Machine-learning estimates, not calculations

1. body-centered cubic K (100)/hexagonal close-packed Lu (10-10): estimated r2SCAN+rVV10 work of separation W_sep 0.74 J/m^2
2. cubic NiMnSb (100)/rutile-type IrO2 (100): estimated r2SCAN+rVV10 work of separation W_sep 3.36 J/m^2
3. hexagonal Hf (0001)/tetragonal Ca3BN3 (110): estimated r2SCAN+rVV10 (remark: this method failed a lab check: work of separation) work of separation W_sep 2.05 J/m^2
4. cubic BaSnO3 (100)/cubic GaSb (100): estimated r2SCAN+rVV10 work of separation W_sep 1.71 J/m^2
5. C49 ZrSi2 (001)/rhombohedral Ba2NF (0001): estimated r2SCAN+rVV10 (remark: this method failed a lab check: work of separation) work of separation W_sep 0.94 J/m^2
6. R-3m RbLuSe2(10-14) on Pm-3m CsAu(110): estimated r2SCAN+rVV10 work of separation W_sep 0.42 J/m^2
7. Fm-3m HfN(100) on Fm-3m CdF2(110): estimated r2SCAN+rVV10 (remark: this method failed a lab check: work of separation) work of separation W_sep 2.53 J/m^2
8. tetragonal Ti2N (111)/tetragonal PtS (101): estimated r2SCAN+rVV10 (remark: this method failed a lab check: work of separation) work of separation W_sep 3.53 J/m^2
9. rhombohedral Bi (0001)/fluorite-type PtIn2 (111): estimated r2SCAN+rVV10 work of separation W_sep 0.86 J/m^2
10. Pt(001) on LaInO3(100) (orthorhombic perovskite structure): estimated r2SCAN+rVV10 (remark: this method failed a lab check: a work of adhesion's change between two substrates) work of separation W_sep 1.89 J/m^2
11. monoclinic LuNbO4 (010)/cubic Si (111): estimated r2SCAN+rVV10 work of separation W_sep 1.17 J/m^2
12. tetragonal Zr3Te (110)/hexagonal WS2 (0001): estimated r2SCAN+rVV10 (remark: this method failed a lab check: work of separation) work of separation W_sep 1.81 J/m^2
13. hexagonal MoC (11-20)/D019 Ti3Al (0001): estimated r2SCAN+rVV10 work of separation W_sep 5.63 J/m^2
14. P-6m2 MoP(10-11) on I4mm Pb2ZrTiO6(110) [perovskite (100)]: estimated r2SCAN+rVV10 (remark: this method failed a lab check: work of separation) work of separation W_sep 1.83 J/m^2
15. B1 LiH (100)/cubic Si (111): estimated r2SCAN+rVV10 work of separation W_sep 1.02 J/m^2
16. TiN (001) in contact with Mo-ended Mo3Si (001): estimated r2SCAN+rVV10 (remark: this method has passed no lab check, and failed one on pairs that react) work of separation W_sep 2.37 J/m^2
17. fcc Cu (111)/tetragonal Ag2BaGeS4 (001): estimated r2SCAN+rVV10 (remark: this method failed a lab check: work of separation) work of separation W_sep 1.07 J/m^2
18. P6/mmm YCu5(10-10) on I4/mmm TiAl3(112): estimated r2SCAN+rVV10 work of separation W_sep 2.74 J/m^2
19. hexagonal TaSi2 (10-10)/tetragonal TiAl (001): estimated r2SCAN+rVV10 work of separation W_sep 4.62 J/m^2
20. cubic YMg (100)/cubic AgBr (100): estimated r2SCAN+rVV10 (remark: this method failed a lab check: work of separation) work of separation W_sep 2.35 J/m^2
21. P-4m2 CdZnTe2(100) [zincblende (110)] on P42/mnm MgH2(110): estimated r2SCAN+rVV10 work of separation W_sep 0.68 J/m^2
22. P3121 IrGe4(0001) on Fd-3m NdMg2(111): estimated r2SCAN+rVV10 work of separation W_sep 3.13 J/m^2
23. R-3c InBO3(10-14) on P2/c ScNbO4(010): estimated r2SCAN+rVV10 work of separation W_sep 1.04 J/m^2
24. tetragonal Mo3B2 (201)/tetragonal Sn (101): estimated r2SCAN+rVV10 work of separation W_sep 2.38 J/m^2